trigonal BaMg<sub>2</sub>Bi<sub>2</sub> (0001) with a cubic NiAl (111) overlayer
functional: ML-r2SCAN+rVV10 with HSE06 band edges
remark: this method failed a lab check
electron barrier: 0.4 eV

KMnP [P4/nmm]
functional: ML-r2SCAN+rVV10
shear modulus: 23 GPa

amorphous Hf55Nb24Si21 oxide
functional: ML-r2SCAN+rVV10
remark: a learned potential made the glass
Young's modulus: 105 GPa

Al<sub>30.2</sub>Zr<sub>9</sub>O<sub>56</sub>N<sub>4.9</sub> glass
functional: ML-r2SCAN+rVV10
remark: a learned potential made the glass
Young's modulus: 156 GPa

Rb2IrTeO6 [R3]
functional: ML-HSE06 hybrid DFT
predicted band gap: 1.9 eV

YSc<sub>3</sub>Sb<sub>12</sub>Se<sub>24</sub> [P-1], (112) facet
functional: ML-r2SCAN meta-GGA
surface energy: 0.2 J/m²

IrRu gate electrode on a-Al<sub>2</sub>O<sub>3</sub>
functional: ML-r2SCAN meta-GGA
remark: a learned potential made the glass; this method failed a lab check
effective work function: 4.7 eV

Sr9Nb3Al6In6W [C2/m]
functional: ML-r2SCAN meta-GGA
phonon-limited resistivity at 300 K: 128 μΩ cm

Ag<sub>2</sub>Al<sub>3</sub> [Immm]
functional: ML-r2SCAN meta-GGA
formation energy: 0.0 eV per atom

CaRuSiSe<sub>5</sub> [Pmmn], Si–Ru antisite pair, charge: 0
functional: ML-r2SCAN meta-GGA
energy to exchange two nearby atoms: 2.1 eV

Lu<sub>5</sub>Bi<sub>5</sub>O<sub>16</sub> [P-3m1]
functional: ML-r2SCAN+U+rVV10
bulk modulus: 121 GPa

lead in silver at 500 K
functional: ML-r2SCAN meta-GGA
free energy of segregation to grain boundaries: -0.3 eV

a-Y<sub>0.9</sub>Sc<sub>0.1</sub>O<sub>1.5</sub>/SiGe
functional: ML-r2SCAN with hybrid band edges
remark: a learned potential made the glass; this method failed a lab check
electron barrier: 2.0 eV

Hf<sub>2</sub>Ga contact to β-Ga<sub>2</sub>O<sub>3</sub> (-201)
functional: ML-r2SCAN meta-GGA
interface energy: -3.1 J/m²

Rb2CeO3 [C2/m]
functional: ML-r2SCAN meta-GGA
electron effective mass: 46 electron masses

Si-Mg-Ti-O glass (cation ratio Si:Mg:Ti = 51:39:10)
functional: ML-r2SCAN meta-GGA
remark: a learned potential made the glass
predicted gap with tail states: 3.2 eV

YZr on amorphous SiO2
functional: ML-r2SCAN meta-GGA
remark: a learned potential made the glass; this method failed a lab check
effective work function: 3.2 eV

PbSn<sub>0.5</sub>Ti<sub>0.5</sub>O<sub>3</sub>/SrHf<sub>0.25</sub>Sn<sub>0.75</sub>O<sub>3</sub>, pseudomorphic on SrTiO<sub>3</sub>(001)
functional: an ML model of a dielectric-dependent hybrid+SOC
remark: this method failed a lab check
hole barrier from the first layer into the second: 1.5 eV

CdZnO (Cd fraction 0.125)/GaN, pseudomorphic on AlN(0001)
functional: ML-HSE06+SOC
remark: this method failed a lab check
hole barrier from the first layer into the second: 0.2 eV

film of cubic SrS (100) on cubic GaN (100)
functional: ML-r2SCAN+rVV10 with HSE06 band edges
valence offset (film less substrate): -0.5 eV

ordered In<sub>0.5</sub>Ga<sub>0.5</sub>P [P-4m2], Ga<sub>i</sub> diffusion, ion charge: 3, path: the easiest
functional: ML-r2SCAN on a learned potential's paths
migration barrier: 1.1 eV

CuAlSeS [Cc], (221) surface
functional: ML-r2SCAN meta-GGA
surface energy: 0.6 J/m²

Hf/Sn-doped In<sub>2</sub>O<sub>3</sub> glass (10 cation % Hf and 8 cation % Sn)
functional: ML-r2SCAN+rVV10
remark: a learned potential made the glass
Young's modulus: 113 GPa

amorphous Co62B34Ge4
functional: ML-r2SCAN meta-GGA
remark: a learned potential made the glass
density: 7.9 g/cm³